arsenic pentoxide (110) on top of titanium disilicide (010) (Fddd); ML-r²SCAN+rVV10 (remark: this method failed a lab check); work per unit area to separate the interface into two free surfaces 2.64 J m⁻²
Ag2GaAl3 (space group Pbcn), (310) surface; ML-r²SCAN; vacuum work function 4.26 eV
ZnTe$_{0.0625}$S$_{0.9375}$/silicon heterostructure, (110) orientation, at the in-plane lattice constant of Si; ML-HSE06 + spin-orbit coupling (remark: this method failed a lab check); conduction band offset of the second layer with respect to the first layer -0.22 eV
crystalline ReTi on top of zirconia, with 4.5 interfacial O atoms per nm²; ML-r²SCAN (remark: a learned potential made the glass); unrelaxed W$_{ad}$ 4.26 J m⁻²
BaSr2Ge3S9 (space group P-1); ML-r²SCAN+rVV10; m$_h$ 1.90 mₑ
β-Ga$_{0.5}$Al$_{1.5}$O$_3$/β-Ga$_{0.75}$Al$_{1.25}$O$_3$ heterostructure, ($\bar{2}$01) orientation, at the in-plane lattice constant of β-AlGaO$_3$; an ML model of a dielectric-dependent hybrid + spin-orbit coupling (remark: this method failed a lab check); valence band offset of the first layer with respect to the second layer -0.09 eV
CuB2S4 (space group P-42m); ML-r²SCAN; ΔH$_f$ -0.34 eV/atom
MoFe$_2$P$_{12}$ (space group Pbcn, No. 60), Ge at the P position; ML-r²SCAN with HSE06 band edges (remark: further charges may be stable); acceptor ionization energy (-1/0) 0.06 eV
LuSc$_3$O$_6$ (space group Ia$\bar{3}$, No. 206); ML-r²SCAN; electron effective mass 1.02 mₑ
YGaMoO$_6$ (space group P2$_1$, No. 4), Mo antisite on the Y site, growth conditions most conducive to defect formation; ML-r²SCAN with HSE06 band edges (remark: further charges may be stable); defect formation energy at mid-gap -1.08 eV
VSb2 on AlGaN2(10-10); ML-r²SCAN with HSE06 band edges (remark: this method failed a lab check); Schottky barrier to the conduction band 1.54 eV
YSc$_2$Mg (space group Immm, No. 71); ML-r²SCAN; modulus of rigidity 29.6 GPa
CaCuSF (space group P4/nmm, No. 129), Ho at the Ca position; ML-DD-RSH-CAM (remark: further charges may be stable; 4f levels left out); charge-state transition level (0/+1) referenced to the VBM 3.39 eV
Sr$_2$BiV$_3$O$_{11}$ (space group P$\bar{1}$, No. 2), Fe interstitial; ML-HSE (remark: further charges may be stable); charge-state transition level (0/+1) referenced to the VBM 2.93 eV
K3Tm(PO4)2 (space group P21/m); ML-r²SCAN; electron effective mass 0.52 mₑ
Ag2ZnZrSe4 (space group Pmn21), Ag migration by the interstitial mechanism, path: the easiest; ML-r²SCAN+rVV10 on a learned potential's paths; migration barrier E$_m$ 0.13 eV